Estimates for ideal, clean interfaces

SnSb2Te4 (0001)/hexagonal Si3N4 (10-10) interface | estimated r2SCAN+rVV10 | work of separation: 0.72 J/m²
fcc Co (110)/Ni (111) interface | estimated r2SCAN+rVV10 | work of separation: 3.88 J/m²
Nb2O5 (111) (B-type pentoxide structure) covered by Tl (0001) | estimated r2SCAN+rVV10 (remark: this method failed a lab check: a work of adhesion's change between two substrates) | work of separation: 0.51 J/m²
Pt (110)/KN3 (100) interface | estimated r2SCAN+rVV10 (remark: this method failed a lab check: work of separation) | work of separation: 0.93 J/m²
CaPtO3 (110)/AlN (11-20) interface | estimated r2SCAN+rVV10 | work of separation: 2.47 J/m²
Ru (10-10)/Al (110) interface | estimated r2SCAN+rVV10 | work of separation: 4.26 J/m²
MnPt (101)/BaMoO3 (100) interface | estimated r2SCAN+rVV10 | work of separation: 2.16 J/m²
Pbam Ru5Si3(110) on P43212 Cu2S(100) | estimated r2SCAN+rVV10 (remark: this method failed a lab check: work of separation) | work of separation: 2.27 J/m²
Pt2Si3 (0001)/TlF3 (101) interface | estimated r2SCAN+rVV10 (remark: this method failed a lab check: work of separation) | work of separation: 4.29 J/m²
trigonal SiO2 (10-10)/TlBr (110) interface | estimated r2SCAN+rVV10 | work of separation: 1.46 J/m²
Ccce AuSn4(010) on I-42d CuPN2(101) | estimated r2SCAN+rVV10 (remark: this method failed a lab check: work of separation) | work of separation: 1.77 J/m²
Ga2O3 (100) (β-gallia structure) covered by Hf (0001) | estimated r2SCAN+rVV10 (remark: this method failed a lab check: a work of adhesion's change between two substrates) | work of separation: 2.16 J/m²